These calculated values have been blurred a little, so none is exact.

In the case of LaScO3/YLuO3, coherently strained to (001)-oriented LaScO3, the hole barrier from the first layer into the second from approximate dielectric-dependent hybrid + SOC is about -0.21 eV.
In this work, the hole barrier from the first layer into the second for In0.0625Ga0.9375As0.0625Sb0.9375/InAs, coherently strained to (001)-oriented Al0.125Ga0.875Sb at the approximate HSE06 + SOC level is about 0.6 eV.
The approximate HSE06 + SOC hole barrier from the first layer into the second for Zn0.9375Hg0.0625Se/Mg0.8125Hg0.1875S, coherently strained to (001)-oriented ZnSe is about 1.30 eV.
In approximate HSE06 + SOC, the hole barrier from the first layer into the second associated with InSb0.375As0.625/In0.6875Al0.3125As0.375Sb0.625, coherently strained to (001)-oriented InAs0.625Sb0.375 (remark: a layer has next to no gap) is 0.0 eV.
For the hole barrier from the first layer into the second of Ga0.125In0.875P/InP0.6875As0.3125, coherently strained to (110)-oriented InP, approximate HSE06 + SOC yields about -0.31 eV.
Note on GaAs/GaP0.125As0.875, coherently strained to (001)-oriented GaAs0.25P0.75: hole barrier from the first layer into the second with approximate HSE06 + SOC is about 0.2 eV.
The approximate HSE06 + SOC result for the hole barrier from the first layer into the second of Zn0.75Cd0.25S0.0625Se0.3125Te0.625/ZnTe, coherently strained to (001)-oriented ZnTe is -0.37 eV.
What does approximate HSE06 + SOC give for the hole barrier from the first layer into the second of GaP/In0.1875Al0.8125As0.625P0.375 on GaP0.8125Sb0.1875(001)? -0.04 eV.
